Calculated results with some random noise added

[approximate HSE06] 4H-SiC, N_i-N_i pair: thermodynamic 0/-2 level above the valence band = 2.7 eV
[approximate HSE06] hexagonal La2O3, nearest-neighbour pair of O at an interstitial site and one O atom in an interstitial position: binding energy with pair and constituents neutral = -0.31 eV